Surrogate-model predictions

* Pt(111)/ErNiSb(110) interface: ML-r2SCAN+rVV10 (remark: this method failed a lab check: work of separation) work of separation 3.5 J/m²
* Fm-3m Al(110) on Fd-3m LaMg2(100): ML-r2SCAN+rVV10 work of separation 2.34 J/m²